crystal  space group  method  remark  highest zone-center phonon [cm-1]
CeSnPN  P-1  ML-r2SCAN meta-GGA  without LO-TO splitting  645
SrCd2B6O12  P-42m  ML-r²SCAN+rVV10  without LO-TO splitting  1332
Ga4V2Ca9  P-3c1, No. 165  ML-r²SCAN+U  without LO-TO splitting  244
FeAu  P4/mmm  ML-r2SCAN meta-GGA  without LO-TO splitting  201
Fe6W4Se2O27  P-4, No. 81  ML-r²SCAN+U  without LO-TO splitting  980
BaLaOF3  P-1  ML-r2SCAN meta-GGA  without LO-TO splitting  485
Rb3ReH8  I-42m, No. 121  ML-r²SCAN0  without LO-TO splitting  1983
hafnium pyroarsenate  P-1, No. 2  ML-r2SCAN meta-GGA  without LO-TO splitting  1031